Output of a DFT surrogate (not simulated directly)

A neutral phosphorus monovacancy in CaSiP₂ in #122 (P-rich) was studied in ML-r²SCAN, where its unrelaxed defect formation energy equals 2.78 eV.